Estimated by a model fitted to DFT

crystal & symmetry & system & theory & remark & result \\
\hline
bixbyite In2O3 & - & nearest-neighbour pair of an extra Cu atom between lattice sites and the K interstitial & ML-HSE06 & shallow levels aren't counted & +3/+2 level below the conduction band minimum 1.55 eV \\
diamond-cubic Ge & Fd-3m & complex of substitutional arsenic on the germanium sublattice and a carbon atom at an interstitial site & ML-estimated HSE06 & shallow levels aren't counted & distance of the +1/0 level below the conduction band 0.37 eV \\
wurtzite AlN & P63mc & nearest-neighbour pair of Si substituting for N and a vacancy left by a missing N atom & ML-estimated HSE06 & shallow levels aren't counted & depth of the +4/+3 level below the CBM 5.21 eV \\
o-HfO2 & Pca21 & H interstitial beside B on the Hf site & ML-estimated HSE06 & shallow levels aren't counted & 0/-2 transition level relative to the CBM (downward) 1.84 eV \\
rutile (TiO2) & - & hafnium substituting for titanium paired with a cobalt interstitial & ML-predicted HSE06 & shallow levels aren't counted & E_C − ε(+3/+2) 2.42 eV \\
Hf0.5Zr0.5O2 in hafnia's polar orthorhombic form, with Hf and Zr in alternate (001) planes & - & single Al atom replacing Zr paired with the Li-on-Hf substitution at nearest-neighbour distance & ML-HSE06 & shallow levels aren't counted & -1/-2 transition level relative to the CBM (downward) 4.11 eV \\
hexagonal La2O3 & - & zinc at a lanthanum site paired with zirconium in place of one lanthanum atom & ML-estimated HSE06 & shallow levels aren't counted & +1/0 thermodynamic level below the CBM 4.53 eV \\
alpha-Al2O3 & - & first-neighbour pair formed by one Li atom in an interstitial position and one C atom in place of a host Al atom & estimated HSE06 & shallow levels aren't counted & -3/-4 transition level relative to the CBM (downward) 1.07 eV \\